Estimated by a model fitted to DFT

Ru(0001) on top of NaYS2(0001) by ML-predicted r2SCAN+rVV10 (remark: this method failed a lab check: work of separation) -> work of separation 0.54 J/m²